Output of a DFT surrogate for possibly hypothetical materials (not simulated directly)

When La3Au2Ga4 (space group C2/m, monoclinic) is calculated with ML-DFT-r2SCAN, the hyperbolic bandwidth is 0.000 eV. We ran ML-DFT-r2SCAN on Ti2ZnSi (space group Amm2, orthorhombic) and found that its hyperbolic bandwidth is 0.000 eV.